Approximate values from a learned model for materials that may not exist (not first-principles results)

## film of P4/mmm TiAl(110) on P4̄m2 AlGaAs₂(112) [zincblende (110)]
ML-r²SCAN+rVV10 results
shortest distance across: 2.53 Å

## MgZn₂Cr₃P₆ (P3̄c1)
ML-r2SCAN results
vibrational free energy (100 K): 41.3 meV/atom

## film of Fd3̄m LaMg₂(110) on F4̄3m InN(110)
ML-r²SCAN+rVV10 results
interface dipole: -1.12 eV

## Th2H2BrCl3 (P3m1)
ML-r²SCAN+rVV10 results
estimated least direct gap: 1.41 eV

## Ga₂H₈C₅I₆N₂ (Cc)
ML-r²SCAN+rVV10 results
gap slope with pressure: -99 meV/GPa

## RbKGeOS₂ (C2/m)
ML-r²SCAN+rVV10 shifted to the HSE06 gap results
onset of direct absorption at 1 per μm: 4.40 eV

## ZnNiCuSn (F-43m)
ML-r2SCAN results
formation energy with spin-orbit coupling: -0.03 eV/atom

## GaPaGe₂O₈ (I4̄m2)
ML-r²SCAN + SOC results
conduction spin splitting: 32.0 meV

## YBi₂S₄Br (P4/mmm), N_S
ML-r²SCAN with HSE06 band edges results
remark: further charges may be stable
transition level below conduction band (0/-1): 1.29 eV

## Zn₂(SeO₄)(MoO₃) (P1)
ML-r2SCAN results
largest thickness coupling k2: 7.71 %

## Sr₄Ga₆O₁₂Te (I4̄3m)
ML-r2SCAN results
largest shear d: 11.7 pC/N

## Sr₂YCu₂CrO₈ (P4/mmm)
ML-r²SCAN+U results
widest phonon gap: 17 cm-1

## La₃IrC₄ (C2/m)
ML-r2SCAN results
density: 7.57 g/cm³

## SrAuSb (P6₃/mmc)
ML-r²SCAN+rVV10 results
interband ε2 (2 eV): 21.6

## Sr₂Zr₇O₁₆ (R3̄)
ML-r2SCAN results
Debye temperature: 581 K

## La₂PNa (R3̄m)
ML-r²SCAN+rVV10 results
permittivity at 633 nm (ε1): -0.4

## TaGe₁₆Mo₇P₈ (P321)
ML-r2SCAN results
permittivity at 633 nm (ε1): 22.7

## In₆GaAg₂S₁₁ (C2/m)
ML-r²SCAN+rVV10 results
elastic constant (C11): 105 GPa

## CaCuNiGa2 (I-4m2)
ML-r2SCAN results
mean interband ε2 from 800 to 2500 nm: 25.7

## K₂RbAgAs₂ (Ibam), at 300 K
ML-r²SCAN+rVV10 results
frequency below which heat is carried (50%): 30.0 cm-1

## Ni₂Au₃Ag (P4/mmm)
ML-r2SCAN results
bulk over shear modulus: 4.34

## C8H8Cu2Mo4Si4S13 (P-1)
ML-r²SCAN+rVV10 results
distance to the next conduction band: 0.03 eV

## CaRuF6 (C2)
ML-r²SCAN shifted to the HSE06 gap results
birefringence at long wavelengths: 0.028

## CrAuAl₂ (Cmmm)
ML-r2SCAN results
cohesive energy with spin-orbit coupling: 3.84 eV/atom

## Mg10Sc9Ni3Ge7Ru2 (P-62m)
ML-r2SCAN results
interband ε2 (2 eV): 19.7

## RbNbTe2 (P63/mmc)
ML-HSE06 results
estimated least direct gap with spin-orbit coupling: 1.10 eV

## Ag₂ZnSiTe₄ (I4̄2m), at 300 K
ML-r²SCAN+rVV10 results
median speed (heat carriers): 1.46 km/s

## Fm3̄m ScAs(100) on top of F4̄3m ZnTe(100)
ML-r²SCAN+rVV10 with HSE06 band edges results
remark: this method failed a lab check
hole barrier: 0.35 eV

## Y₄HfZn₅ (P4/mmm)
ML-r2SCAN results
sunlight absorbed by an opaque piece: 47.6 %

## C₇F₅Cl₃O₂ (R3̄c)
ML-r²SCAN+rVV10 results
estimated least direct gap slope with log volume: 0.58 eV

## Sc(0001) on ZrO2(110) (polar orthorhombic hafnia structure)
ML-r²SCAN+rVV10 results
remark: this method failed a lab check
contact angle: 34 degrees

## NiLa₂Te₄ (I4̄2d)
ML-r²SCAN+rVV10 and r²SCAN results
size of hydrostatic d: 0.00 pC/N